Q: What does ML-r2SCAN meta-GGA give for YPd3 on Si(001)?
A: The γ_int is -0.04 J/m2.

Q: What does ML-r²SCAN+rVV10 with HSE06 band edges give for AuAl2(111)/WSSe monolayer (S side down) (remark: this method failed a lab check)?
A: The E_c − E_F at the interface is 0.45 eV.

Q: What does ML-r2SCAN meta-GGA give for MnNiAs4 (#10)?
A: The E_f is -0.24 eV/atom.

Task: estimate the ML-r2SCAN meta-GGA result for Nd2CuAgC2 (P2).
Answer: rigidity modulus 32.4 GPa

Q: What does ML-r2SCAN meta-GGA give for CoSn2 in contact with Cd2SeTe(001)?
A: The γ_int is 0.47 J/m2.

Task: estimate the ML-r²SCAN+rVV10 result for La4HgTe3 (Cmmm).
Answer: rigidity modulus 26.1 GPa

Q: What does ML-r²SCAN+rVV10 give for bilayer Mo3Te4 (remark: this method failed a lab check)?
A: The work of separation is 0.353 J/m2.

Task: estimate the ML-r²SCAN+rVV10 result for the (100) surface of Ba2AgAu (#11).
Answer: surface energy 0.53 J/m2

Task: estimate the ML-r²SCAN+rVV10 result for the (11-23) surface of SrBaAu2Si2 (P-62m).
Answer: surface energy 0.92 J/m2

Task: estimate the ML-r2SCAN meta-GGA result for ScZr2Sb (P42/mmc).
Answer: intraband plasma energy at the r2SCAN level 3.40 eV

Task: estimate the ML-r²SCAN with HSE06 band edges result for H in an interstitial position (H_i) in Zn2VN3 (#36) (remark: further charges may be stable).
Answer: (+/0) donor level above the valence band 2.18 eV

Task: estimate the ML-r²SCAN+D4 result for the (01-15) surface of Y4Sb3 (#166).
Answer: work function φ 3.46 eV

Q: What does ML-r2SCAN meta-GGA give for the (010) surface of Hf2Nb9Tc (#25)?
A: The surface energy is 2.22 J/m2.

Q: What does ML-r2SCAN meta-GGA give for BaRaCr2O8 (#15)?
A: The E_f is -2.54 eV/atom.

Task: estimate the ML-r2SCAN meta-GGA result for BaLa2PdO5 (#127) (remark: without LO-TO splitting).
Answer: highest-frequency Γ mode without LO–TO splitting 675 cm⁻¹

Task: estimate the ML-r2SCAN meta-GGA result for Sc2ZrN2 (#164).
Answer: rigidity modulus 70 GPa